SrV/amorphous Al$_{2}$O$_{3}$ by ML-DFT (r2SCAN) (remark: a learned potential made the glass; this method failed a lab check) -> Φ$_{m}$,eff 3.26 eV
crystalline AlZrN$_{2}$/amorphous HfO$_{2}$ by ML-DFT (r2SCAN) (remark: a learned potential made the glass; this method failed a lab check) -> Φ$_{m}$,eff 3.42 eV
BaV/amorphous Al$_{2}$O$_{3}$ by ML-DFT (r2SCAN) (remark: a learned potential made the glass; this method failed a lab check) -> Φ$_{m}$,eff 3.24 eV
crystalline Ti/amorphous ZrO$_{2}$ by ML-DFT (r2SCAN) (remark: a learned potential made the glass; this method failed a lab check) -> Φ$_{m}$,eff 3.58 eV
largely disordered Zr$_{3}$V/amorphous HfO$_{2}$ by ML-DFT (r2SCAN) (remark: a learned potential made the glass; this method failed a lab check) -> Φ$_{m}$,eff 3.57 eV
BiMo/amorphous Al$_{2}$O$_{3}$, interfacial oxygen 4.5 nm⁻² by ML-DFT (r2SCAN) (remark: a learned potential made the glass; this method failed a lab check) -> Φ$_{m}$,eff 4.73 eV
crystalline Ta$_{3}$MoC$_{4}$/amorphous ZrO$_{2}$, interfacial oxygen 4.5 nm⁻² by ML-DFT (r2SCAN) (remark: a learned potential made the glass; this method failed a lab check) -> Φ$_{m}$,eff 3.94 eV
Cd$_{3}$Sn/amorphous ZrO$_{2}$ by ML-DFT (r2SCAN) (remark: a learned potential made the glass; this method failed a lab check) -> Φ$_{m}$,eff 4.02 eV
AlTa/amorphous HfO$_{2}$ by ML-DFT (r2SCAN) (remark: a learned potential made the glass; this method failed a lab check) -> Φ$_{m}$,eff 3.58 eV
LaTa on amorphous ZrO2 by ML-DFT (r2SCAN) (remark: a learned potential made the glass; this method failed a lab check) -> Φ$_{m}$,eff 3.57 eV
crystalline TaYN$_{2}$/amorphous Al$_{2}$O$_{3}$, interfacial oxygen 7 nm⁻² by ML-DFT (r2SCAN) (remark: a learned potential made the glass; this method failed a lab check) -> Φ$_{m}$,eff 4.13 eV
RhGa/amorphous HfO$_{2}$, interfacial oxygen 2 nm⁻² by ML-DFT (r2SCAN) (remark: a learned potential made the glass; this method failed a lab check) -> Φ$_{m}$,eff 4.75 eV
ReRh/amorphous HfO$_{2}$, interfacial oxygen 2 nm⁻² by ML-DFT (r2SCAN) (remark: a learned potential made the glass; this method failed a lab check) -> Φ$_{m}$,eff 4.66 eV
Tc$_{3}$Ni/amorphous HfSiO$_{4}$ by ML-DFT (r2SCAN) (remark: a learned potential made the glass; this method failed a lab check) -> Φ$_{m}$,eff 4.43 eV
largely disordered SnSr/amorphous HfSiO$_{4}$, interfacial oxygen 7 nm⁻² by ML-DFT (r2SCAN) (remark: a learned potential made the glass; this method failed a lab check) -> Φ$_{m}$,eff 3.92 eV
crystalline TiWC$_{2}$/amorphous ZrO$_{2}$ by ML-DFT (r2SCAN) (remark: a learned potential made the glass; this method failed a lab check) -> Φ$_{m}$,eff 4.11 eV
crystalline HfLu on amorphous Al2O3 with 7 O/nm² between them by ML-DFT (r2SCAN) (remark: a learned potential made the glass; this method failed a lab check) -> Φ$_{m}$,eff 3.13 eV
Ti3Pd on amorphous ZrO2 with 2 O/nm² between them by ML-DFT (r2SCAN) (remark: a learned potential made the glass; this method failed a lab check) -> Φ$_{m}$,eff 3.68 eV
Cu3Tc on amorphous Al2O3 by ML-DFT (r2SCAN) (remark: a learned potential made the glass; this method failed a lab check) -> Φ$_{m}$,eff 4.10 eV
crystalline Ti$_{3}$HfN$_{4}$/amorphous ZrO$_{2}$ by ML-DFT (r2SCAN) (remark: a learned potential made the glass; this method failed a lab check) -> Φ$_{m}$,eff 3.60 eV
NiPb on amorphous ZrO2 with 2 O/nm² between them by ML-DFT (r2SCAN) (remark: a learned potential made the glass; this method failed a lab check) -> Φ$_{m}$,eff 4.44 eV
largely disordered Ti$_{3}$Ni/amorphous HfSiO$_{4}$, interfacial oxygen 7 nm⁻² by ML-DFT (r2SCAN) (remark: a learned potential made the glass; this method failed a lab check) -> Φ$_{m}$,eff 4.02 eV
W$_{3}$Hf/amorphous Al$_{2}$O$_{3}$ by ML-DFT (r2SCAN) (remark: a learned potential made the glass; this method failed a lab check) -> Φ$_{m}$,eff 3.82 eV
Hf$_{3}$Ir/amorphous ZrO$_{2}$, interfacial oxygen 7 nm⁻² by ML-DFT (r2SCAN) (remark: a learned potential made the glass; this method failed a lab check) -> Φ$_{m}$,eff 3.54 eV
crystalline RuC/amorphous HfO$_{2}$ by ML-DFT (r2SCAN) (remark: a learned potential made the glass; this method failed a lab check) -> Φ$_{m}$,eff 4.38 eV
NbTa on amorphous HfO2 with 7 O/nm² between them by ML-DFT (r2SCAN) (remark: a learned potential made the glass; this method failed a lab check) -> Φ$_{m}$,eff 4.06 eV
Tc$_{3}$Y/amorphous SiO$_{2}$ by ML-DFT (r2SCAN) (remark: a learned potential made the glass; this method failed a lab check) -> Φ$_{m}$,eff 3.39 eV
crystalline W$_{3}$Fe/amorphous ZrO$_{2}$ by ML-DFT (r2SCAN) (remark: a learned potential made the glass; this method failed a lab check) -> Φ$_{m}$,eff 4.04 eV
IrPd on amorphous SiO2 by ML-DFT (r2SCAN) (remark: a learned potential made the glass; this method failed a lab check) -> Φ$_{m}$,eff 4.65 eV
In$_{3}$Ni/amorphous Al$_{2}$O$_{3}$, interfacial oxygen 4.5 nm⁻² by ML-DFT (r2SCAN) (remark: a learned potential made the glass; this method failed a lab check) -> Φ$_{m}$,eff 4.89 eV
largely disordered LaMo on amorphous HfO2 with 7 O/nm² between them by ML-DFT (r2SCAN) (remark: a learned potential made the glass; this method failed a lab check) -> Φ$_{m}$,eff 3.27 eV
Fe$_{3}$Ir/amorphous Al$_{2}$O$_{3}$ by ML-DFT (r2SCAN) (remark: a learned potential made the glass; this method failed a lab check) -> Φ$_{m}$,eff 4.57 eV